# Properties predicted by machine learning for real and hypothetical materials

amorphous Ti60La19Zr12Pb9 oxide by ML-r²SCAN with HSE06's shift (remark: a learned potential made the glass; this method failed a lab check) -> estimated Tauc gap 4.0 eV
TiO2–PbO–Nb2O5 glass (54 mol% TiO2, 40.2 mol% PbO, 5.8 mol% Nb2O5) by ML-r²SCAN with HSE06's shift (remark: a learned potential made the glass; this method failed a lab check) -> estimated Tauc gap 3.6 eV